non-crystalline Se₅₃Te₁₉As₁₇Ge₁₁
functional: an ML model of a learned potential
density ρ: 4.45 g cm⁻³

non-crystalline Si₀.₈₇C₀.₁₃ (mass density 2.324 g cm⁻³)
functional: ML-r2SCAN meta-GGA
remark: a learned potential made the glass
static dielectric constant ε_0: 17.6

Cs₂KSb [P6₃/mmc]
functional: ML-r2SCAN+rVV10
average electron effective mass: 0.206 m_e

K₆Fe₂(GeO₃)₄(SO₄) [Fddd]
functional: ML-r2SCAN+U
predicted bandgap energy: 2.34 eV

junction between In₀.₅Al₀.₁₈₇₅Ga₀.₃₁₂₅As and InAlAs (50% In), coherently strained to (001)-oriented AlP
functional: ML-HSE06 with spin–orbit coupling
remark: this method failed a lab check
VBO (In₀.₅Al₀.₁₈₇₅Ga₀.₃₁₂₅As − In₀.₅Al₀.₅As): 0.18 eV

BaAgAl [C2/m]
functional: ML-r2SCAN meta-GGA
Drude plasma energy ħΩ_p: 3.04 eV

amorphous Sn0.8Si0.2O2 on Si
functional: ML-r2SCAN with hybrid band edges
remark: a learned potential made the glass; this method failed a lab check
conduction-band offset ΔE_c (barrier for electrons): -0.97 eV

Zr3In2Si3N10 [Pnn2]
functional: ML-r2SCAN meta-GGA
shear modulus μ: 90 GPa